Estimated by a model fitted to DFT

Task: estimate the estimated HSE06 result for Al-site Cu complexed with Na at an interstitial site in theta-aluminum(III) oxide (remark: shallow levels aren't counted).
Answer: transition level below conduction band (+1/0) 5.6 eV

Q: What does estimated HSE06 give for N-site As complexed with Al-site B in aluminium nitride (remark: shallow levels aren't counted)?
A: The transition level below conduction band (+1/0) is 4.14 eV.

Q: What does estimated HSE06 give for Zn-site Cd complexed with Fe at an interstitial site in zinc monoxide (remark: shallow levels aren't counted)?
A: The transition level below conduction band (+2/+1) is 1.22 eV.

Task: estimate the surrogate HSE06 result for a vacancy on the B sublattice complexed with vanadium at an interstitial site in zinc-blende boron monoarsenide (remark: shallow levels aren't counted).
Answer: transition level below conduction band (-1/-2) 0.55 eV

Q: What does ML-HSE06 give for Ga-site Ag complexed with Ga-site Cu in gallium monoarsenide (remark: shallow levels aren't counted)?
A: The transition level below conduction band (-3/-4) is 0.02 eV.

Task: estimate the ML-estimated HSE06 result for S on O's site next to interstitial Li in alpha-quartz GeO2 (P3121) (remark: shallow levels aren't counted).
Answer: transition level below conduction band (+1/-1) 0.73 eV

Task: estimate the ML-predicted HSE06 result for O-site N complexed with interstitial O in low quartz (silicon(IV) oxide) (remark: shallow levels aren't counted).
Answer: transition level below conduction band (+2/+1) 7.35 eV

Task: estimate the surrogate HSE06 result for Nb on La's site next to interstitial H in hexagonal La2O3 (P-3m1) (remark: shallow levels aren't counted).
Answer: transition level below conduction band (+1/0) 1.35 eV

Task: estimate the ML-estimated HSE06 result for Zr-site La complexed with Li at an interstitial site in monoclinic zirconium(IV) oxide (P21/c, monoclinic) (remark: shallow levels aren't counted).
Answer: transition level below conduction band (+1/0) 4.61 eV

Task: estimate the surrogate HSE06 result for Si-site As complexed with C-site Cd in 4H-carborundum (remark: shallow levels aren't counted).
Answer: transition level below conduction band (0/-1) 1.64 eV

Q: What does ML-estimated HSE06 give for Sn-site C complexed with F at an interstitial site in rutile tin(IV) oxide (P42/mnm, tetragonal) (remark: shallow levels aren't counted)?
A: The transition level below conduction band (+1/0) is 2.19 eV.

Q: What does ML-predicted HSE06 give for Si-site C complexed with Hf-site Cd in zircon-type hafnium(IV) silicate (remark: shallow levels aren't counted)?
A: The transition level below conduction band (+1/0) is 6.71 eV.